Crystal; Space group; Case; Theory; Result
fcc copper; -; single rhodium impurity atom; ML-r²SCAN; solution energy relative to the elemental solute 0.00 eV
orthorhombic FeCu2YCa2O7; No. 46; -; ML-r2SCAN+U; valence-band hole effective mass 0.65 mₑ